Estimates, from a fitted model

ML-estimated ionization potential [electron volts]
Ba1 F1 Mn1 Se1 4.41
As2 Sb2 Y2 Zn3 4.59
CH6NSnTl3 (Pc) 5.14
I3 Sc1 6.53
Ni1 O3 P1 7.64
Te2H8C2SeN4Cl2 6.63
B1 Br3 H5 N2 Sn1 (Amm2) 6.16
S3 W1 6.29